Estimates for ideal, clean interfaces

1. CaO(100) covered by CaTiO3(010): ML-r2SCAN+rVV10 interfacial work of separation 1.08 J/m2
2. cubic GeTe(110) covered by Pd(110): ML-r2SCAN+rVV10 (remark: this method failed a lab check: work of separation) interfacial work of separation 2.99 J/m2
3. Pm-3m Ni3Si(100) on I-43d Th3P4(110): ML-r2SCAN+rVV10 (remark: this method failed a lab check: work of separation) interfacial work of separation 3.57 J/m2
4. ScSi(111) covered by Os(10-11): ML-r2SCAN+rVV10 interfacial work of separation 5.25 J/m2
5. CdO(100) covered by WSi2(101): ML-r2SCAN+rVV10 (remark: this method failed a lab check: work of separation) interfacial work of separation 1.85 J/m2
6. Fd-3m Ge(111) on P4/mmm K2PtCl4(100): ML-r2SCAN+rVV10 interfacial work of separation 0.31 J/m2
7. I4/mcm Ta2Si(211) on Fm-3m ZrN(100): ML-r2SCAN+rVV10 interfacial work of separation 2.51 J/m2
8. Fm-3m Au(110) on Pnnm PtGe2(010): ML-r2SCAN+rVV10 interfacial work of separation 2.08 J/m2